Ta₄PB₃ [P6₃/mmc] | ML-r2SCAN meta-GGA | modulus of rigidity (G) 176 GPa
NaCl-type GdAs | ML-r2SCAN+rVV10 | modulus of rigidity (G) 57 GPa
Cd₃Ga₃FeB₂O₁₂ [P2₁] | ML-r2SCAN meta-GGA | modulus of rigidity (G) 57 GPa
ScRu₈Si₇ [Pm3̄m] | ML-r2SCAN meta-GGA | modulus of rigidity (G) 122 GPa
Y₃Al₂Cu₉ [Immm] | ML-r2SCAN+rVV10 | modulus of rigidity (G) 40.8 GPa
KCa₁₄Ru(O₂)₁₆ [C2/m] | ML-r2SCAN meta-GGA | modulus of rigidity (G) 41.7 GPa
Hf₂Ti₄N₅ [C2/m] | ML-DFT (PBEsol) | modulus of rigidity (G) 147 GPa
BaLa₄In₅ [P4/mmm] | ML-r2SCAN meta-GGA | modulus of rigidity (G) 19.2 GPa